ML-r2SCAN+rVV10 with HSE06 band edges gives Nb2AlC(0001) on Sb2Te3(0001) (remark: this method failed a lab check) an Ec − EF at the interface of -0.25 eV.

ML-DFT (r2SCAN) gives glassy calcium-magnesium-zirconium (76 at.% Ca, 13 at.% Mg and 11 at.% Zr) (remark: a learned potential made the glass; the modulus is about 15% above a fully relaxed glass's) a Young's modulus E of 19.3 GPa.

ML-hybrid DFT (HSE06) predicts that an Al-on-B substitution (Al_B) in boron nitride (BN) [#194] (remark: further charges may be stable) has a (0/-1) level relative to the valence band maximum of 5.00 eV.

ML-HSE06 + SOC predicts that In0.6875Al0.25Ga0.0625As0.5625Sb0.4375/In0.5625Ga0.4375As0.9375P0.0625, pseudomorphic on InP(110) (remark: this method failed a lab check) has a hole barrier from the first layer into the second layer of 0.53 eV.

ML-DFT (r2SCAN) gives a neutral missing Al atom (v_Al) in La5Ru3Al2 [#199] (Al-rich limit) a formation energy of 2.39 eV.

ML-r2SCAN+rVV10 predicts that W18.9Te8.1O73 glass (remark: a learned potential made the glass) has a Young's modulus E of 41.6 GPa.

ML-r2SCAN+rVV10 with HSE06 band edges predicts that cubic CdSe(100)/KN3(100) has a hole barrier from the film into the substrate of 1.08 eV.

ML-r2SCAN+rVV10 gives La2PbHO [#119] a predicted energy band gap of 0.00 eV.

ML-DFT (r2SCAN) gives LaMgAsO [#129] an electron effective mass of 0.50 m_e.

ML-DFT (r2SCAN) gives the ScIr5(101) surface [#92] a work function φ of 4.69 eV.

ML-HSE06 + SOC gives Si/AlGaP (25% Al), pseudomorphic on Al0.3125Ga0.6875As(110) (remark: this method failed a lab check) a hole barrier from the first layer into the second layer of 0.35 eV.

ML-DFT (r2SCAN) predicts that Au2PdSr [#187] has a plasma energy ħω_p (r2SCAN) of 4.97 eV.

ML-DFT (r2SCAN) gives Ra2LaRuO6 [#225] a modulus of rigidity (G) of 61 GPa.

ML-r2SCAN+rVV10 predicts that Bi14Hf10Lu7.8Si5.2O63 glass (remark: a learned potential made the glass) has a material density of 8.21 g cm⁻³.

ML-hybrid DFT (HSE06) gives tantalum-germanium-arsenic-selenium glass (17 at.% Ta, 17 at.% Ge, 18 at.% As and 48 at.% Se) (remark: a learned potential made the glass) a predicted Eg excluding tail states of 2.02 eV.

ML-DFT (r2SCAN) gives Nb3Sr/a-HfO2 (remark: a learned potential made the glass) a work of adhesion Wad for rigid separation of 2.48 J m⁻².

ML-r2SCAN+rVV10 predicts that Ba3H5I [#5] has an effective mass of holes of 1.00 m_e.

ML-DFT (r2SCAN) gives Tb6SiSn2Se15 [C2/m] (remark: without LO-TO splitting) an ω_max(Γ) of 394 cm^-1.

ML-DFT (PBEsol) gives Zr20MoBi11 [#38] an electron-phonon resistivity at 300 K of 122 μΩ-cm.

ML-r2SCAN with HSE06 band edges gives Li on Be's site in Zn2BeO3 [Imm2] (remark: further charges may be stable) a (0/-1) level relative to the valence band maximum of 0.66 eV.

ML-r2SCAN+rVV10 predicts that bilayer VCl2 (remark: this method failed a lab check) has an interfacial work of separation of 0.203 J m⁻².

ML-DFT (r2SCAN) gives MgTl14Bi [Amm2] a ΔEf of -0.02 eV per atom.

ML-r2SCAN+rVV10 with HSE06 band edges predicts that ML ZrNCl in contact with AuIn2(111) (remark: this method failed a lab check) has an Ec − EF at the interface of 0.16 eV.

ML-DFT (r2SCAN) gives Al5FSn2 [#55] a plasma frequency of 6.31 eV.

ML-r2SCAN+rVV10 with HSE06 band edges predicts that Fm-3m Ag(110) on Fm-3m SnTe(100) (remark: this method failed a lab check) has an Ec − EF at the interface of 0.26 eV.

ML-r2SCAN+rVV10 predicts that MoO3(100) with a TiN(001) overlayer (remark: this method failed a lab check) has an ideal work of separation (W_sep) of 1.51 J m⁻².

ML-DFT (r2SCAN) gives ordered Bi2Se1.5S1.5 [#26] an effective mass of holes of 1.27 m_e.

ML-DFT (r2SCAN) gives ErGa2/AlN(000-1) an interfacial energy γ of 1.71 J m⁻².

ML-r2SCAN+rVV10 predicts that CaZrO3(001) with an Y(0001) overlayer (remark: this method failed a lab check) has an ideal work of separation (W_sep) of 1.91 J m⁻².

ML-DFT (r2SCAN) predicts that Ca2AgAl [P4/mmm] has a compression modulus of 39.3 GPa.

ML-r2SCAN with HSE06 band edges predicts that N on Se's site in SiSe2 [Pnnm] (remark: further charges may be stable) has a (0/-1) level relative to the valence band maximum of 0.75 eV.

ML-DFT (r2SCAN) gives a neutral missing N atom (v_N) in Ti4MoN6 [#12] (N-rich limit) a formation energy of 1.80 eV.